# Learned estimates of DFT results (not calculations)

Rh₂NiSn (space group I4/mmm) was studied in ML-r²SCAN, where its mean linear thermal expansion at 300 K equals 11.2 ppm/K.
Within ML-HSE06, YCoAlS4 (space group Imma) is found to have a predicted band gap of 1.70 eV.
Within ML-r²SCAN, a neutral missing aluminum atom (Va(Al)) in TiV₃Al₂C₂ (space group P3m1) (aluminum-rich environment) is found to have a formation energy of 2.98 eV.
Within ML-r2SCAN with HSE06 band edges, a potassium dopant on a barium site (K(Ba)) in Ba₃SnTe (space group Pnma) (remark: further charges may be stable) is found to have a transition level above valence band (0/-1) of 0.05 eV.
An oxygen interstitial (Oᵢ) in YMn₃O₅ (space group P6₃/mmc) (growth conditions most conducive to defect formation) was studied in ML-r2SCAN with HSE06 band edges (remark: further charges may be stable), where its formation energy with Fermi level in mid gap equals 1.17 eV.
GaAs/Al0.25Ga0.75N on ZnO(0001) was studied in ML-HSE06 with spin–orbit coupling (remark: this method failed a lab check), where its hole barrier from the first layer into the second equals 1.09 eV.
ScSb₃S₆ (space group Pbam) was studied in ML-HSE06, where its predicted band gap equals 1.76 eV.
La₁₄AlCd₁₄CuS₃₇ (space group C2/m) was studied in ML-r2SCAN+rVV10, where its predicted band gap equals 1.64 eV.
Within ML-r2SCAN+rVV10 with HSE06 band edges, single-layer α-In₂Se₃ (octahedral In down) in contact with Pd(111) (remark: this method failed a lab check) is found to have an electron barrier of -0.20 eV.
Sb₂₂Si₁₇As₆₁ glass was studied in ML-r2SCAN+rVV10 (remark: a learned potential made the glass), where its formation energy equals 0.04 eV/atom.
A neutral missing oxygen atom (v(O)) in strontium monoaluminate (SrAl₂O₄) (space group I4₁/a) (oxygen-rich environment) was studied in ML-r²SCAN, where its formation energy equals 6.60 eV.
Within ML-DD-RSH-CAM, a lithium dopant on a zinc site (Li(Zn)) in CuZn₂InS₄ (space group I4̄2m) (remark: further charges may be stable) is found to have a transition level above valence band (+1/0) of 0.57 eV.
Within ML-HSE06 with spin–orbit coupling, the Ga₀.₁₂₅In₀.₈₇₅As/In₀.₂₅Al₀.₇₅As₀.₈₇₅Sb₀.₁₂₅ heterojunction, coherently strained to (110)-oriented Ge (remark: this method failed a lab check) is found to have a hole barrier from the first layer into the second of 0.37 eV.
Within ML-r2SCAN+rVV10, BaZnGa (space group Imm2) is found to have a formation energy of -0.37 eV/atom.
Ca2Cu2MnF12 (space group P-1) was studied in ML-r2SCAN+U and HSE06, where its electronic permittivity equals 2.38.
Ba6CrSiTe6Se6 (space group P1) (at 300 K) was studied in ML-r2SCAN+rVV10, where its isotopically pure lattice thermal conductivity equals 0.50 W/(m K).
Within ML-r2SCAN+rVV10 with HSE06 band edges, InTe(100)/Ba₄As₂O(001) (remark: this method failed a lab check) is found to have an electron barrier of 0.65 eV.
Within ML-r2SCAN+rVV10, MoC(101̄0) on top of ferroelectric orthorhombic ZrO₂(100) (remark: this method failed a lab check) is found to have a work of separation of 1.66 J/m².
Within ML-r2SCAN+rVV10 with HSE06 band edges, K(110) on Y2Si2O7(111) (thortveitite structure) is found to have an electron barrier of 1.19 eV.
A dilute Ga impurity in elemental bismuth (Bi) (space group R3̄m) was studied in ML-r2SCAN+rVV10, where its heat of solution from its element equals 0.59 eV.
Within ML-r2SCAN+rVV10 with HSE06 band edges, Pb(111) on LiF(001) (rock salt structure) is found to have an electron barrier of 6.00 eV.
Hf₂₅Ni₉Se₆₆ glass was studied in ML-r²SCAN (remark: a learned potential made the glass), where its static dielectric constant equals 17.3.
Within ML-r2SCAN+rVV10, K₂Au₂Cu₂TaVTe₈ (space group P2₁) (temperature: 300) is found to have a mean lattice thermal conductivity with one isotope of each element at 300 K by the Boltzmann equation in r2SCAN of 0.35 W/(m K).
Within ML-r2SCAN+U, KAlCo₅O₁₂ (space group P4mm) is found to have a hole mass of 4.5 m_e.